Values estimated by a neural network for possibly hypothetical materials

| compound | symmetry | theory | result |
|---|---|---|---|
| Sr2CrO4 | Pna2_1, #33 | ML-r2SCAN+U | conduction-band effective mass 9.2 m₀ |
| ScMgTaGaB5 | P-3m1, #164 | ML-r2SCAN meta-GGA | modulus of rigidity (G) 119 GPa |